Surrogate-model predictions for known or invented materials:

Compound	Symmetry	Theory	Result
Zr$_{3}$N$_{3}$Al	Pcca	ML-r2SCAN	interband part of Im ε(ω) at a photon energy of 1 eV 35
CsKSiTeS$_{2}$	C2/m	ML-r2SCAN and r2SCAN+rVV10	refractive index anisotropy (Δn) 0.24
SbAs$_{3}$S$_{6}$	P2$_{1}$/m	ML-r2SCAN+rVV10 shifted to the HSE06 gap	refractive index along the c axis at 589 nm 3.8
Pd$_{6}$GaSb	P4/mmm	ML-r2SCAN	solar-weighted absorptance of an optically thick sample 36 %